Crystal; Space group; Method; Hydrostatic bulk modulus [GPa]
Li₂Nb₃Br₉; C2/m; ML-r²SCAN+rVV10; 22
Ta₄Cu₅Rh; P4/mmm; ML-DFT-r2SCAN; 197
RhP₄; Cc; ML-DFT-r2SCAN; 131
Ni4PtZn; Cmmm; ML-DFT-r2SCAN; 203
Cr₃SiB₄; Pmmm; ML-DFT-r2SCAN; 240
U₂Mn₃Si; P6₃/mmc; ML-DFT-r2SCAN; 79
Zn₁₀Bi₂Se₇S; P4/mmm; ML-DFT-r2SCAN; 58
Sr2Ga2HgSe4S2; Cmc21; ML-DFT-r2SCAN; 42
V₃Ru₂Pt₂; R3̄m; ML-DFT-r2SCAN; 248
Tl₂FeS₃; P2₁/m; ML-DFT-r2SCAN; 18
V₆NiRu; Cmmm; ML-DFT-r2SCAN; 224
Sc₂Te₃O₁₂; Pbcn; ML-DFT-r2SCAN; 79
Cu₃AlAs₂; Aem2; ML-r²SCAN+rVV10; 91
LaCoPt; Imma; ML-DFT-r2SCAN; 119
DyMn2GaV; Cmcm; ML-DFT-r2SCAN; 76
MgAl₂ZnCu₄S₈; Amm2; ML-DFT-r2SCAN; 81
LaAuGe₃; I4mm; ML-DFT-r2SCAN; 85
PtSbSe; Pmn2₁; ML-DFT-r2SCAN; 101
Gd₂MgGeO₆; P4/nbm; ML-DFT-r2SCAN; 165
NdSc4Cd; F-43m; ML-DFT-r2SCAN; 54
V₄GaSiC₂; P6̄m2; ML-DFT-r2SCAN; 204
TiFe₃PbO₁₂; P2₁; ML-r²SCAN+rVV10; 69
ScRu₅Se; P4₂/n; ML-DFT-r2SCAN; 195
Be3Ge3F8; P31m; ML-DFT-r2SCAN; 24